A fitted model's guesses for materials that may not exist

Q: What does ML-r2SCAN+rVV10 with HSE06 band edges give for PdSe2 monolayer on a PtTe electrode (remark: this method failed a lab check)?
A: The electron barrier is 1.10 eV.

Task: estimate the ML-r2SCAN+U result for KPuFeNiPb2O10 in Cmmm, no. 65.
Answer: bulk modulus 136 GPa

Q: What does ML-r2SCAN with HSE06's shift give for amorphous Ge–Sb–Te–S (29 at.% Ge, 42 at.% Sb, 10 at.% Te and 19 at.% S) (remark: a learned potential made the glass; this method failed a lab check)?
A: The estimated Tauc gap is 0.30 eV.

Task: estimate the ML-r2SCAN meta-GGA result for Ba6Rh2PdAu in R3.
Answer: shear modulus 9.3 GPa

Q: What does ML-r2SCAN+rVV10 give for Fr4BrCl3 in Cmmm, no. 65?
A: The estimated band gap is 4.57 eV.

Q: What does ML-r2SCAN meta-GGA give for Zn and Ge on each other's sites in La3Zn8Ge3 in C2/m (charge: 0)?
A: The energy to exchange two nearby atoms is 0.25 eV.

Q: What does ML-HSE06 + spin-orbit coupling give for the In0.4375Ga0.5625Sb/In0.375Al0.625As0.5Sb0.5 heterojunction grown on GaSb(001) (remark: this method failed a lab check)?
A: The electron barrier from the first layer into the second is 0.21 eV.

Q: What does ML-r2SCAN+rVV10 give for amorphous Zr0.53Al0.3Hf0.17Ox (remark: a learned potential made the glass)?
A: The Young's modulus is 146 GPa.

Task: estimate the ML-r2SCAN+rVV10 result for WS2 monolayer on a PtTe2 electrode.
Answer: unrelaxed work of separation 0.27 J/m²

Task: estimate the ML-r2SCAN meta-GGA result for Yb6Nb2Al2Cu6Si4Pt in P4mm, no. 99.
Answer: bulk modulus 91 GPa

Task: estimate the ML model of a dielectric-dependent hybrid + spin-orbit coupling result for BaTi0.5Ge0.5O3/SrHfO3 on NaSbO3(001) (remark: this method failed a lab check).
Answer: electron barrier from the first layer into the second 1.35 eV

Q: What does ML-r2SCAN+U give for Sc5Ag4O16 in P1, no. 1 (remark: without LO-TO splitting)?
A: The top optical phonon is 840 cm⁻¹.

Q: What does ML-HSE06 hybrid DFT give for a F vacancy in CsLu2F7 in Cmmm, no. 65 (remark: further charges may be stable)?
A: The transition level above valence band (+1/0) is 7.16 eV.

Q: What does ML-r2SCAN meta-GGA give for Ga/Ni site exchange in SrNiGa6 in P4/mmm, no. 123 (charge: 0)?
A: The energy to exchange two nearby atoms is 0.94 eV.

Task: estimate the ML-r2SCAN meta-GGA result for a neutral Ag vacancy in ScNiAg in Pnma (Ag-rich).
Answer: defect formation energy 0.90 eV

Task: estimate the ML-r2SCAN meta-GGA result for CuNiTe in P4/nmm, no. 129.
Answer: plasma frequency 4.91 eV

Task: estimate the ML-RPBE result for the (01-12) NiPd3Al6 surface in P3m1, no. 156.
Answer: adsorption energy of O by RPBE -1.03 eV

Q: What does ML-r2SCAN meta-GGA give for Fr3Cs3La7C9O27F9 in Fmm2?
A: The estimated band gap is 4.84 eV.

Task: estimate the ML-r2SCAN meta-GGA result for a neutral O vacancy in Cu2ZnO4 in C2/c, no. 15 (O-rich regime).
Answer: defect formation energy 1.46 eV

Task: estimate the ML-r2SCAN+U result for BaNiCo3O8 in R-3m, no. 166.
Answer: mean electron mass 5.0 electron masses

Task: estimate the ML-r2SCAN+rVV10 result for amorphous Hf0.64B0.36Ox (remark: a learned potential made the glass).
Answer: formation energy -3.35 eV/atom

Task: estimate the ML-r2SCAN meta-GGA result for SrCdH2Cl2 in P4mm, no. 99.
Answer: mean electron mass 0.43 electron masses

Q: What does ML-r2SCAN+U and HSE06 give for Mg2Sc4TaVO12 in F-43m?
A: The electronic permittivity is 3.92.

Q: What does ML-r2SCAN meta-GGA give for amorphous Ni71B17Si12 (remark: a learned potential made the glass)?
A: The density is 7.91 g/cm³.

Task: estimate the ML-r2SCAN meta-GGA result for Y2Rh9Ag in P4/mmm, no. 123.
Answer: plasma frequency 4.21 eV

Q: What does ML-r2SCAN meta-GGA give for Ga/La site exchange in La3Ga11 in Immm, no. 71 (charge: 0)?
A: The energy to exchange two nearby atoms is 2.49 eV.

Q: What does ML-r2SCAN meta-GGA give for the (0001) TiNbSn2 surface in R-3m, no. 166?
A: The surface energy is 0.76 J/m².

Q: What does ML-HSE06 hybrid DFT give for Mg2Sn2SbN3 in C2, no. 5?
A: The estimated band gap is 0.89 eV.

Q: What does ML-r2SCAN meta-GGA give for ScNb3Co2C2 in P3m1?
A: The estimated band gap is 0.00 eV.

Task: estimate the ML-r2SCAN+rVV10 with HSE06 band edges result for Pnma YAlO3(100) on Pm-3m CsBr(110).
Answer: valence offset (film less substrate) -0.47 eV

Q: What does ML-HSE06 + spin-orbit coupling give for In0.125Al0.875N/In0.3125Al0.6875N on GaN(0001) (remark: this method failed a lab check)?
A: The hole barrier from the first layer into the second is -0.44 eV.

Q: What does ML-r2SCAN meta-GGA give for Sr6Ag4As12Ir3Pd10 in R-3m, no. 166?
A: The energy of formation is -0.66 eV per atom.